At the ML-r²SCAN level, crystalline Nb3NiN4/a-HfO2 (remark: a learned potential made the glass; this method failed a lab check) shows an effective work function of 3.9 eV.
At the ML-r²SCAN level, Cd3Al/a-Al2O3 (remark: a learned potential made the glass; this method failed a lab check) shows an effective work function of 3.7 eV.
At the ML-r²SCAN level, W3Al/a-ZrO2 (remark: a learned potential made the glass; this method failed a lab check) shows an effective work function of 3.9 eV.
According to ML-r²SCAN, crystalline IrCo/a-ZrO2, interfacial oxygen 7 nm⁻² (remark: a learned potential made the glass; this method failed a lab check) has an effective work function of 5.6 eV.
According to ML-r²SCAN, largely disordered Au3Al/a-ZrO2 (remark: a learned potential made the glass; this method failed a lab check) has an effective work function of 4.2 eV.
At the ML-r²SCAN level, crystalline MoTiC2/a-Al2O3 (remark: a learned potential made the glass; this method failed a lab check) shows an effective work function of 4.2 eV.
At the ML-r²SCAN level, GaNb/a-Al2O3 (remark: a learned potential made the glass; this method failed a lab check) shows an effective work function of 4.2 eV.
According to ML-r²SCAN, largely disordered CrPt on amorphous Al2O3 with 4.5 O/nm² between them (remark: a learned potential made the glass; this method failed a lab check) has an effective work function of 5.3 eV.
According to ML-r²SCAN, Pb3Ba/a-HfSiO4 (remark: a learned potential made the glass; this method failed a lab check) has an effective work function of 3.7 eV.
At the ML-r²SCAN level, Sr3Pt/a-HfSiO4 (remark: a learned potential made the glass; this method failed a lab check) shows an effective work function of 3.6 eV.
At the ML-r²SCAN level, CrSr on amorphous Al2O3 (remark: a learned potential made the glass; this method failed a lab check) shows an effective work function of 3.3 eV.
According to ML-r²SCAN, Ni3Sr/a-HfO2 (remark: a learned potential made the glass; this method failed a lab check) has an effective work function of 3.4 eV.
At the ML-r²SCAN level, crystalline Rh3Ru/a-ZrO2 (remark: a learned potential made the glass; this method failed a lab check) shows an effective work function of 4.8 eV.
According to ML-r²SCAN, crystalline TaWN2/a-HfO2, interfacial oxygen 7 nm⁻² (remark: a learned potential made the glass; this method failed a lab check) has an effective work function of 5.1 eV.
At the ML-r²SCAN level, InTa/a-SiO2 (remark: a learned potential made the glass; this method failed a lab check) shows an effective work function of 4.2 eV.
At the ML-r²SCAN level, V3Os/a-HfO2 (remark: a learned potential made the glass; this method failed a lab check) shows an effective work function of 3.9 eV.
At the ML-r²SCAN level, largely disordered TaZn on amorphous Al2O3 (remark: a learned potential made the glass; this method failed a lab check) shows an effective work function of 3.9 eV.
At the ML-r²SCAN level, crystalline Pt3Tl/a-ZrO2 (remark: a learned potential made the glass; this method failed a lab check) shows an effective work function of 4.9 eV.
According to ML-r²SCAN, RhZr/a-HfO2 (remark: a learned potential made the glass; this method failed a lab check) has an effective work function of 3.7 eV.
At the ML-r²SCAN level, MoSc/a-HfO2 (remark: a learned potential made the glass; this method failed a lab check) shows an effective work function of 3.4 eV.
At the ML-r²SCAN level, Al3Cr/a-Al2O3 (remark: a learned potential made the glass; this method failed a lab check) shows an effective work function of 3.6 eV.
At the ML-r²SCAN level, Pd3V/a-HfO2 (remark: a learned potential made the glass; this method failed a lab check) shows an effective work function of 4.5 eV.
According to ML-r²SCAN, Mo3Hf/a-ZrO2, interfacial oxygen 4.5 nm⁻² (remark: a learned potential made the glass; this method failed a lab check) has an effective work function of 3.9 eV.
According to ML-r²SCAN, crystalline Hf3ZrAs4 on amorphous HfSiO4 (remark: a learned potential made the glass; this method failed a lab check) has an effective work function of 4.1 eV.